Q: What does ML-r2SCAN meta-GGA give for tetragonal BaCuAuGe₂ (I4̄m2, tetragonal)?
A: The plasma energy is 5.19 eV.

Q: What does ML-r²SCAN+rVV10 give for germanium tellurium titanium aluminum oxide glass (Ge₀.₅₂Te₀.₂₃Ti₀.₁₉Al₀.₀₆O₁.₉₇) (remark: a learned potential made the glass)?
A: The formation energy is -1.94 eV/atom.

Q: What does ML-r²SCAN+rVV10 give for a neutral Se vacancy defect (Vac_Se) in hexagonal WSi₃Se₈ (P6̄m2, hexagonal) (μ_Se at the Se-rich limit)?
A: The E_f is 2.05 eV.

Q: What does ML-r2SCAN meta-GGA give for an amorphous SiO₂/HfO₂ stack with an oxide layer whose cations are 75% tantalum and 25% praseodymium (remark: a learned potential made the glass; this method failed a lab check; the HfO2 is largely crystalline)?
A: The threshold voltage shift ΔV_th is -0.241 V.